Surrogate-model predictions for materials that may not exist:

When amorphous Hf0.8Al0.2O1.9 on GaAs is calculated with ML-r²SCAN with hybrid band edges (remark: a learned potential made the glass; this method failed a lab check), the conduction band offset (Hf₀.₈Al₀.₂O₁.₉ relative to GaAs) is 2.18 eV.